Estimated by a model fitted to DFT

P21/m V2O5(001) on I41/amd ScVO4(100) by ML-estimated r²SCAN+rVV10 => work of interfacial separation 0.46 J/m²
P42/mnm V8N(100) on P63/mmc MnBi(10-10) by ML-estimated r²SCAN+rVV10 => work of interfacial separation 2.92 J/m²
hexagonal Yb3Si5(10-11)/D03 LaMg3(110) by ML-estimated r²SCAN+rVV10 => work of interfacial separation 1.84 J/m²
hexagonal V2AlC(0001)/orthorhombic CrB(111) by ML-estimated r²SCAN+rVV10 => work of interfacial separation 5.92 J/m²